Machine-learning estimates:

ErAl$_{3}$(BS$_{3}$)$_{4}$ in R32, rhombohedral
functional: ML-r2SCAN
frequency of the highest longitudinal optical (LO) mode at the Γ point: 877 cm-1

Ti2GeO6 in Cmcm
functional: ML-r2SCAN+rVV10
mean atomic volume: 10.7 Å³/atom

HgBr$_{2}$ in C2/c, monoclinic
functional: ML-HSE06
estimated smallest valence-to-conduction band separation at the same k-point: 3.16 eV

Ho3CuSnSe7 in P63
functional: ML-r2SCAN
hydrostatic charge coefficient d$_{h}$ (absolute value): 6.14 pC/N